Machine-learning estimates, not calculations

| Compound | Method | Work of interfacial separation [J/m^2] |
|---|---|---|
| Fd-3m TiW(110) [bcc (110)]/Fm-3m vanadium nitride (100) junction | estimated r2SCAN+rVV10 | 3.67 |